# Approximate values from a learned model for possibly hypothetical materials

According to ML-HSE06 + SOC, an InₓGa₁₋ₓAs (x = 0.5625)/InₓAl₁₋ₓAs (x = 0.5625) heterostructure, strained to InP (110) (remark: this method failed a lab check) has a conduction band offset (In₀.₅₆₂₅Al₀.₄₃₇₅As relative to In₀.₅₆₂₅Ga₀.₄₃₇₅As) of 0.46 eV.
According to ML-HSE06 + SOC, an In₀.₃₇₅Al₀.₅₆₂₅Ga₀.₀₆₂₅P/In₀.₃₁₂₅Al₀.₁₂₅Ga₀.₅₆₂₅P heterostructure, strained to GaAs (001) (remark: this method failed a lab check) has a conduction band offset (In₀.₃₁₂₅Al₀.₁₂₅Ga₀.₅₆₂₅P relative to In₀.₃₇₅Al₀.₅₆₂₅Ga₀.₀₆₂₅P) of 0.20 eV.
According to ML-HSE06 + SOC, a CdS/GaAs₁₋ₓSbₓ (x = 0.5) heterostructure, strained to InP (001) (remark: this method failed a lab check) has a conduction band offset (GaAs₀.₅Sb₀.₅ relative to CdS) of 0.43 eV.
At the ML-HSE06 + SOC level, an In₀.₀₆₂₅Al₀.₆₈₇₅Ga₀.₂₅As/GaAs heterostructure, strained to GaAs (001) (remark: this method failed a lab check) shows a conduction band offset (GaAs relative to In₀.₀₆₂₅Al₀.₆₈₇₅Ga₀.₂₅As) of -0.24 eV.
According to ML-HSE06 + SOC, an In₀.₈₇₅Ga₀.₁₂₅As₀.₄₃₇₅P₀.₅₆₂₅/InₓGa₁₋ₓP (x = 0.75) heterostructure, strained to In₀.₃₁₂₅Al₀.₆₈₇₅As₀.₈₇₅P₀.₁₂₅ (001) (remark: this method failed a lab check) has a conduction band offset (In₀.₇₅Ga₀.₂₅P relative to In₀.₈₇₅Ga₀.₁₂₅As₀.₄₃₇₅P₀.₅₆₂₅) of 0.27 eV.
At the ML-HSE06 + SOC level, an In₀.₆₂₅Al₀.₂₅Ga₀.₁₂₅As/InₓAl₁₋ₓAs (x = 0.625) heterostructure, strained to GaAs (001) (remark: this method failed a lab check) shows a conduction band offset (In₀.₆₂₅Al₀.₃₇₅As relative to In₀.₆₂₅Al₀.₂₅Ga₀.₁₂₅As) of 0.15 eV.
At the ML-HSE06 + SOC level, an InAs₁₋ₓPₓ (x = 0.0625)/InₓGa₁₋ₓAs (x = 0.1875) heterostructure, strained to GaSb (001) (remark: this method failed a lab check) shows a conduction band offset (In₀.₁₈₇₅Ga₀.₈₁₂₅As relative to InAs₀.₉₃₇₅P₀.₀₆₂₅) of 0.08 eV.
According to ML-HSE06 + SOC, CdSe/MgSe0.75Te0.25 on Zn0.125Cd0.875Se(001) (remark: this method failed a lab check) has a conduction band offset (MgSe₀.₇₅Te₀.₂₅ relative to CdSe) of 1.31 eV.
At the ML-HSE06 + SOC level, Al0.625Ga0.375P/GaAs on GaAs(001) (remark: this method failed a lab check) shows a conduction band offset (GaAs relative to Al₀.₆₂₅Ga₀.₃₇₅P) of 0.16 eV.
At the ML-HSE06 + SOC level, In0.5Al0.5As/In0.5625Al0.4375As on InP(001) (remark: this method failed a lab check) shows a conduction band offset (In₀.₅₆₂₅Al₀.₄₃₇₅As relative to In₀.₅Al₀.₅As) of -0.09 eV.
According to ML-HSE06 + SOC, In0.625Al0.375Sb/MgSe0.0625Te0.9375 on InP0.25Sb0.75(001) (remark: this method failed a lab check) has a conduction band offset (MgSe₀.₀₆₂₅Te₀.₉₃₇₅ relative to In₀.₆₂₅Al₀.₃₇₅Sb) of 0.73 eV.
According to ML-HSE06 + SOC, a Si₁₋ₓGeₓ (x = 0.40625)/In₀.₆₈₇₅Al₀.₃₁₂₅As₀.₅₆₂₅Sb₀.₄₃₇₅ heterostructure, strained to GaP (001) (remark: this method failed a lab check) has a conduction band offset (In₀.₆₈₇₅Al₀.₃₁₂₅As₀.₅₆₂₅Sb₀.₄₃₇₅ relative to Si₀.₅₉₃₇₅Ge₀.₄₀₆₂₅) of -0.22 eV.